Surrogate-model predictions

## monoclinic Ga₂O₃, (Naᵢ + C_{O}) complex
ML-estimated HSE06 results
remark: shallow levels aren't counted
transition level ε(5+/3+) measured from the VBM: 1.85 eV

## fluorite CaF₂, (I_{F} + C_{Ca}) complex
estimated HSE06 results
remark: shallow levels aren't counted
transition level ε(2-/3-) measured from the VBM: 8.01 eV